Rough figures, taken from calculations and perturbed at random

HfO2 (space group Pca21), Al on Hf's site next to Y on Hf's site by approximate DFT-HSE06 (remark: the host may rearrange around Al_Hf–Y_Hf(+1)) → donor level (1+/0) above E_v 0.21 eV